Ca<sub>3</sub>BP<sub>3</sub> (Pnma, orthorhombic), Ca-on-B antisite (CaB), at the allowed chemical potentials that minimize its formation energy by ML-r2SCAN with HSE06 band edges (remark: further charges may be stable) -> formation energy (E<sub>F</sub> = E<sub>g</sub>/2) 2.16 eV
LaCuO<sub>2</sub>(10-1) slab (P2<sub>1</sub>/m, monoclinic) by ML-r2SCAN+U+rVV10 -> IP 4.41 eV
Sr3Cu6Ni2Pt (P4/m) by ML-r2SCAN meta-GGA -> shear modulus μ 32.0 GPa
La<sub>4</sub>C<sub>2</sub>Cl<sub>2</sub>Se (C2/m, monoclinic), 300 K by ML-r2SCAN+rVV10 -> isotopically pure κ<sub>ph</sub> 3.16 W/m-K
CaMn<sub>2</sub>P<sub>2</sub> (C2/m, monoclinic), 300 K by ML-r2SCAN meta-GGA -> isotopically pure κ<sub>ph</sub> 5.6 W/m-K
LaMgFeCu (P2/c, monoclinic) by ML-r2SCAN meta-GGA -> incompressibility 53 GPa
Ag alloyed with H (T = 500 K) by ML-r2SCAN meta-GGA -> intergranular segregation free energy 0.00 eV
Lu<sub>2</sub>Cr<sub>7</sub>As<sub>9</sub> (R-3, rhombohedral) by ML-r2SCAN, quasi-harmonic to first order -> r2SCAN-calculated average linear thermal expansivity at T = 300 K 11.6 ×10⁻⁶ K⁻¹
InMn<sub>2</sub>(10-11) slab (P6/mmm, hexagonal) by ML-DFT-LDA -> E<sub>surf</sub> 1.52 J/m²
Mg<sub>2</sub>GeTe<sub>2</sub>Se<sub>2</sub> (C2, monoclinic) by ML-r2SCAN+rVV10 -> incompressibility 32.2 GPa
Cu<sub>2</sub>ZnNiSe<sub>4</sub> (Pmn2<sub>1</sub>, orthorhombic) by an ML model of an optimally tuned hybrid with spin-orbit coupling -> predicted VBM–CBM gap 0.73 eV
LuScO<sub>2</sub>I<sub>2</sub> (C2/m, monoclinic), neutral Sc vacancy (VSc), Sc-rich by ML-r2SCAN+rVV10 -> energy of formation 11.02 eV
Fe<sub>3</sub>Ti<sub>4</sub> (I4<sub>1</sub>/a, tetragonal), Ti and Fe on each other's sites, charge: 0 by ML-r2SCAN meta-GGA -> antisite pair formation energy (nearby sites) 0.83 eV
MoRh<sub>3</sub>/InGaP<sub>2</sub> (001) metal-semiconductor junction by ML-r2SCAN meta-GGA -> interfacial energy per unit area (γ<sub>int</sub>) 0.01 J/m²
Ti<sub>2</sub>Ga<sub>6</sub>SnSe<sub>8</sub> (Imma, orthorhombic) by ML-HSE06 hybrid DFT -> predicted VBM–CBM gap 0.06 eV
Na<sub>2</sub>MoO<sub>4</sub>(20-1) slab (C2/m, monoclinic) by ML-r2SCAN meta-GGA -> IP 6.24 eV